Estimated by a model fitted to DFT

We ran ML-estimated HSE06 on the Na_{i}–Zn_{Ga} pair in zinc-blende GaAs and found that its binding energy (Zn_{Ga}^-1 + Na_{i}^+1 -> (Zn_{Ga}-Na_{i})^0, energy released on pairing) is 0.4 eV.

When the In_{i}–V_{O} pair in bixbyite In2O3 [Ia-3] is calculated with ML-estimated HSE06, the binding energy (neutral pair from neutral constituents, energy released on pairing) is 1.27 eV.

We ran estimated HSE06 on the Pt_{Si}–Li_{Si} pair in diamond cubic Si and found that its binding energy (Li_{Si}^-1 + Pt_{Si}^0 -> (Li_{Si}-Pt_{Si})^-1, energy released on pairing) is 2.15 eV.

We ran surrogate HSE06 on the F_{C}–Ag_{C} pair in 4H-SiC [P6_3mc] and found that its binding energy (Ag_{C}^0 + F_{C}^+3 -> (Ag_{C}-F_{C})^+3, energy released on pairing) is 1.49 eV.

We ran ML-estimated HSE06 on the O_{i}–Se_{O} pair in α-Al2O3 and found that its binding energy (EF at midgap, energy released on pairing) is 0.74 eV.

When the Sb_{Zn}–N_{O} pair in wurtzite ZnO [P6_3mc] is calculated with ML-HSE06, the binding energy (N_{O}^-1 + Sb_{Zn}^+2 -> (N_{O}-Sb_{Zn})^+1, energy released on pairing) is 1.85 eV.

When P on O's site next to Zr on Si's site in alpha-quartz SiO2 [P3221] is calculated with estimated HSE06, the binding energy (neutral pair from neutral constituents, energy released on pairing) is 0.33 eV.

When the Co_{i}–K_{Ge} pair in Ge-I is calculated with surrogate HSE06, the binding energy (K_{Ge}^-2 + Co_{i}^+1 -> (K_{Ge}-Co_{i})^-1, energy released on pairing) is 1.03 eV.